amorphous As63Y37 oxynitride with 33% N by ML-hybrid DFT (HSE06) (remark: a learned potential made the glass) -> estimated gap with tail states 3.61 eV
Mg₁₈.₁Si₁₆.₁Ti₇O₄₇.₆N₁₁.₂ glass by ML-DFT (r2SCAN) (remark: a learned potential made the glass) -> estimated gap with tail states 2.56 eV
GaGeTeSe glass (atomic ratio Ga:Ge:Te:Se = 36:11:13:40) by ML-r2SCAN+D3 (remark: a learned potential made the glass) -> estimated gap without tail states 1.72 eV
Si₁₄.₅Sc₇.₈La₇.₄Y₇.₄O₆₂.₉ glass by ML-DFT (r2SCAN) (remark: a learned potential made the glass) -> estimated gap with tail states 4.45 eV
Al₂₂.₂Si₁₂Sc₃.₄O₆₂.₄ glass by ML-DFT (r2SCAN) (remark: a learned potential made the glass) -> estimated gap with tail states 4.35 eV
GeAsSeS glass (atomic ratio Ge:As:Se:S = 12:46:25:17) by ML-r2SCAN+D3 (remark: a learned potential made the glass) -> estimated gap without tail states 1.61 eV
Ta₂₃.₃Sc₇.₄O₆₉.₃ glass by ML-hybrid DFT (HSE06) (remark: a learned potential made the glass) -> estimated gap with tail states 4.66 eV
Ga₂₉.₄Sr₁₃.₂O₅₇.₄ glass by ML-DFT (r2SCAN) (remark: a learned potential made the glass) -> estimated gap with tail states 3.34 eV
amorphous Sb14Si14Se63S9 by ML-r2SCAN+D3 (remark: a learned potential made the glass) -> estimated gap without tail states 1.67 eV
GeAsSeS glass (atomic ratio Ge:As:Se:S = 17:29:28:26) by ML-r2SCAN+D3 (remark: a learned potential made the glass) -> estimated gap without tail states 1.82 eV
GaSiAsTe glass (atomic ratio Ga:Si:As:Te = 17:4:29:50) by ML-hybrid DFT (HSE06) (remark: a learned potential made the glass) -> estimated gap without tail states 1.50 eV
SiSbSe glass (atomic ratio Si:Sb:Se = 23:14:63) by ML-hybrid DFT (HSE06) (remark: a learned potential made the glass) -> estimated gap without tail states 2.57 eV
amorphous S85La11Ti4 oxide by ML-hybrid DFT (HSE06) (remark: a learned potential made the glass) -> estimated gap with tail states 4.78 eV
SiSbSe glass (atomic ratio Si:Sb:Se = 13:40:47) by ML-hybrid DFT (HSE06) (remark: a learned potential made the glass) -> estimated gap without tail states 1.75 eV
La₂₁.₃Y₁₅.₈Si₂.₄O₆₀.₅ glass by ML-DFT (r2SCAN) (remark: a learned potential made the glass) -> estimated gap with tail states 3.90 eV
amorphous Si72Ti28 oxide by ML-hybrid DFT (HSE06) (remark: a learned potential made the glass) -> estimated gap with tail states 4.89 eV